Learned estimates of DFT results for known or invented materials:

Compound	Space group	Functional	Result
rhombohedral KPt2Te3	R-3m, #166	ML-r2SCAN+rVV10	bulk elastic modulus 30.0 GPa
orthorhombic NaInO2 (sodium indate)	Cmme, #67	ML-DFT-r2SCAN	high-frequency dielectric constant ε∞ (r2SCAN) 3.61